These calculated values have been blurred a little, so none is exact

Within approximate r2SCAN, F substituting O and migrating via a O vacancy [+3] in ZrSiO4 (zircon-type) (remark: The r2SCAN search in 324 sites also met a path whose top is at only about 2.3 eV) is found to have an energy barrier for diffusion (excluding formation) (in all three dimensions) of 2.96 eV. Within approximate HSE06, substitutional Si on the Ga site as a nearest neighbour of the Ga vacancy in zinc-blende GaP (space group F-43m) (remark: Si_Ga–v_Ga can rearrange into a lower defect; v_Ga can rearrange into a lower defect) is found to have a binding energy, neutral complex from neutral partners of 2.27 eV. Within approximate HSE06, F occupying one O site directly beside La occupying one Al site in α-Al2O3 (remark: the host may rearrange around F_O–La_Al(+3)) is found to have a binding energy for F_O(+1) + La_Al(+2) → F_O–La_Al(+3) of -0.39 eV. Within approximate HSE06, Sr on Hf's site next to Y on Zr's site in Hf0.5Zr0.5O2 in hafnia's polar orthorhombic form, with Hf and Zr in alternate (001) planes is found to have a pair binding energy at total charge -1 of 0.01 eV. Within approximate HSE06, the S-on-O substitution immediately neighbouring Ta at a site normally held by Hf in monoclinic HfO2 (remark: a level of S_O–Ta_Hf may be missing) is found to have a neutral-state association energy of -0.21 eV. Within approximate r2SCAN, Re on the Mo site paired with a Mo vacancy in bcc Mo is found to have a diffusion barrier (in all three dimensions) of 1.59 eV. A nearest-neighbor pair of a Be_Si substitution and substitutional B on the C sublattice in 4H-SiC (space group P63mc) was studied in approximate HSE06 (remark: B_C–Be_Si(+3) can rearrange into a lower defect; B_C–Be_Si can rearrange into a lower defect), where its binding energy of the +3 complex equals 3.11 eV. The C_N-Li_Ga pair in wurtzite GaN was studied in approximate HSE06 (remark: C_N–Li_Ga can rearrange into a lower defect), where its binding energy (positive if they attract) (between neutral defects) equals 1.63 eV. Al on C's site next to Al on C's site in cubic diamond (C) was studied in approximate HSE06, where its pair binding energy at total charge 0 equals 2.95 eV. Fe on Ga's site next to Zr on Ga's site in monoclinic Ga2O3 was studied in approximate HSE06, where its energy released by the reaction Fe_Ga(-1) + Zr_Ga(+1) → Fe_Ga–Zr_Ga(0) equals 0.37 eV. A single Ti atom replacing Si with one C atom in place of a host Si atom as its nearest neighbour in beta-Si3N4 (space group P63/m) was studied in approximate HSE06 (remark: some electrons of C_Si–Ti_Si(-4) may be the host's own; C_Si–Ti_Si(-4) may not be converged), where its charge-conserving binding energy for C_Si(-2) + Ti_Si(-2) → C_Si–Ti_Si(-4) equals -0.01 eV. Zr on the Si sublattice and B at a site normally held by Si side by side in alpha-quartz SiO2 was studied in approximate HSE06, where its binding energy of the neutral pair equals 0.98 eV. W(i) [0] in SiGe (space group F-43m) (ordered zinc-blende) was studied in approximate r2SCAN (remark: At the highest saddle the closed shell isn't the lowest electronic state; If the spin changes on the way, to 2 unpaired electrons, the barrier in r2SCAN could be as low as 2.16 eV; If the spin changes on the way, to 2 unpaired electrons, the barrier in HSE06 could be as low as 2.18 eV; If the spin changes on the way, to 4 unpaired electrons, the barrier in r2SCAN in the smaller cell could be as low as 2.20 eV), where its migration barrier (in all three dimensions) equals 2.72 eV. Within approximate HSE06, the N-on-O substitution paired with a single Al atom replacing Y at nearest-neighbour distance in cubic Y2O3 (space group Ia-3) is found to have a fixed-charge binding energy (q = 0) of 0.47 eV. A single B atom replacing Be and the Be vacancy side by side in wurtzite BeO was studied in approximate HSE06 (remark: some electrons of B_Be–v_Be(-5) may be the host's own; B_Be–v_Be(-5) may not be converged), where its transition level above valence band (-3/-5) equals 8.95 eV. Au on Si's site next to Ga on Si's site in diamond cubic Si (space group Fd-3m) was studied in approximate HSE06, where its (+1/0) level measured from the valence band maximum equals 0.72 eV. Within approximate r2SCAN, the S interstitial in the -2 charge state in orthorhombic Si2N2O is found to have a rate-limiting migration barrier (along [0 0 1]) of 0.91 eV. A vacant Al site and one C atom in place of a host As atom side by side in zinc-blende AlAs was studied in approximate HSE06 (remark: C_As–v_Al can rearrange into a lower defect; v_Al can rearrange into a lower defect), where its Fermi-level-dependent binding energy at the conduction band's bottom equals -1.81 eV. A complex of a N_As substitution and Sn on the Ga site in zinc-blende GaAs (space group F-43m) was studied in approximate HSE06, where its pair binding energy at total charge 0 equals -0.48 eV. Within approximate r2SCAN, the interstitial B atom [+3] in AlN (wurtzite) is found to have a migration barrier (within the (0 0 1) plane) of 1.03 eV. Within approximate HSE06, substitutional silver on the cadmium sublattice paired with phosphorus on the tellurium site in zinc-blende CdTe (space group F-43m) (remark: the host may rearrange around Ag_Cd–P_Te(0); the host may rearrange around P_Te(+1)) is found to have an energy gain upon Ag_Cd(-1) + P_Te(+1) → Ag_Cd–P_Te(0) of 0.31 eV. Within approximate HSE06, Al on Si's site next to Si on Hf's site in hafnon, HfSiO4 (remark: Al_Si–Si_Hf can rearrange into a lower defect; the host may rearrange around Al_Si–Si_Hf(+2); the host may rearrange around Si_Hf(+2)) is found to have a complex binding energy with E_F at the valence band's top of 0.83 eV. Within approximate HSE06, C on N's site next to Mg on B's site in cubic BN is found to have a binding energy (positive if they attract) (between neutral defects) of 1.63 eV. The H interstitial immediately neighbouring the Sr_Zr substitutional defect in monoclinic ZrO2 was studied in approximate HSE06 (remark: the host may rearrange around Sr_Zr–H_i(+2); a lower state of Sr_Zr–H_i(+2) may be missing; the host may rearrange around Sr_Zr(+2)), where its binding energy evaluated at the host's own trapped hole's level equals -0.16 eV. Within approximate r2SCAN, the Cl_Te–V_Te complex, q = +1 in zinc-blende ZnTe is found to have a migration barrier (in all three dimensions) of 2.15 eV. Within approximate HSE06, Si on Ge's site next to a vacancy of O in rutile GeO2 is found to have a ε(+2/0) − E_V of 2.51 eV. The Be_Ga-V_Ga pair in CuAu-I ordered InGaAs2 (space group P-4m2) (an ordered alloy) was studied in approximate HSE06 (remark: Be_Ga–v_Ga(0) can rearrange into a lower defect; the host may rearrange around Be_Ga–v_Ga(0); Be_Ga–v_Ga(-1) can rearrange into a lower defect; Be_Ga–v_Ga can rearrange into a lower defect), where its transition level above valence band (0/-1) equals 0.4 eV. A single C atom replacing Ge directly beside the C_Ge substitutional defect in germanium was studied in approximate HSE06, where its pair binding energy at total charge -1 equals -0.62 eV. The C_S-Re_Mo pair in bulk 2H-MoS2 was studied in approximate HSE06, where its location of ε(0/-1) above the valence band edge equals 0.93 eV. Within approximate HSE06, the S-on-O substitution directly beside a vacancy on the Zn sublattice in wurtzite ZnO (space group P63mc) (remark: S_O–v_Zn can rearrange into a lower defect) is found to have a E(0/-2) − E_VBM of 1.98 eV. Within approximate HSE06, N on the O site next to a H atom at an interstitial site in bixbyite Sc2O3 is found to have a +3/0 ionization level above the VBM of 1.07 eV. A nearest-neighbor pair of a missing Ti atom and the O vacancy in rutile TiO2 (space group P42/mnm) was studied in approximate HSE06 (remark: sensitive to the host's soft mode; the host may rearrange around v_O–v_Ti(+2); a lower state of v_O–v_Ti(+2) may be missing; the host may rearrange around v_O–v_Ti(+1)), where its transition level above valence band (+2/+1) equals 0.84 eV.